Output of a DFT surrogate for known or invented materials (not calculations).

Formula, Symmetry, Method, Result
Ba2ICl3, P-4m2, ML-r2SCAN + spin-orbit coupling, r2SCAN gap with the coupling 4.78 eV
W3B7O12, "P-1, no. 2", ML-HSE06, predicted least direct gap with spin-orbit coupling 1.78 eV
Li9Mg2U6PaN18, C2, ML-r2SCAN shifted to the HSE06 gap, birefringence at long wavelengths 0.225
CaNiRh intermetallic, "Imma, no. 74", ML-r2SCAN, unscreened plasma energy of free electrons 3.94 eV